Task: estimate the ML-r2SCAN with HSE06 band edges result for ZrBi on c-BN(110) (remark: this method failed a lab check).
Answer: E$_{c}$ − E$_{F}$ at the interface 2.85 eV

Task: estimate the ML-r2SCAN with HSE06 band edges result for the Ti$_{3}$AlC$_{2}$–AlP (001) interface (remark: this method failed a lab check).
Answer: E$_{c}$ − E$_{F}$ at the interface 0.42 eV

Q: What does ML-r2SCAN with HSE06 band edges give for the BeAu–β-Ga$_{2}$O$_{3}$ (100) interface (remark: this method failed a lab check)?
A: The E$_{c}$ − E$_{F}$ at the interface is 0.14 eV.

Q: What does ML-r2SCAN with HSE06 band edges give for the V$_{2}$C–β-Ga$_{2}$O$_{3}$ (001) interface (remark: this method failed a lab check)?
A: The E$_{c}$ − E$_{F}$ at the interface is 0.07 eV.

Q: What does ML-r2SCAN with HSE06 band edges give for the TaCo$_{2}$Ga–Si (110) interface, with Te segregated at the interface (remark: this method failed a lab check)?
A: The E$_{c}$ − E$_{F}$ at the interface is 0.22 eV.

Q: What does ML-r2SCAN with HSE06 band edges give for the Be–α-Ga$_{2}$O$_{3}$ (0001) interface (remark: this method failed a lab check)?
A: The E$_{c}$ − E$_{F}$ at the interface is -0.23 eV.

Task: estimate the ML-r2SCAN with HSE06 band edges result for the ZrPd$_{3}$–Ga$_{2}$AsSb (110) interface (remark: this method failed a lab check).
Answer: E$_{c}$ − E$_{F}$ at the interface 0.13 eV

Task: estimate the ML-r2SCAN with HSE06 band edges result for the Hf$_{3}$Rh$_{5}$–AlGaSb$_{2}$ (110) interface (remark: this method failed a lab check).
Answer: E$_{c}$ − E$_{F}$ at the interface 0.44 eV

Q: What does ML-r2SCAN with HSE06 band edges give for the BaSi–ZnO (000$\bar{1}$) interface (remark: this method failed a lab check)?
A: The E$_{c}$ − E$_{F}$ at the interface is 0.03 eV.

Task: estimate the ML-r2SCAN with HSE06 band edges result for the RhAs–Si (100) interface (remark: this method failed a lab check).
Answer: E$_{c}$ − E$_{F}$ at the interface 0.61 eV

Task: estimate the ML-r2SCAN with HSE06 band edges result for the LaNi$_{3}$–ZnO (10$\bar{1}$0) interface (remark: this method failed a lab check).
Answer: E$_{c}$ − E$_{F}$ at the interface -0.34 eV

Q: What does ML-r2SCAN with HSE06 band edges give for the Zr$_{5}$Si$_{3}$–β-Ga$_{2}$O$_{3}$ (100) interface (remark: this method failed a lab check)?
A: The E$_{c}$ − E$_{F}$ at the interface is 0.14 eV.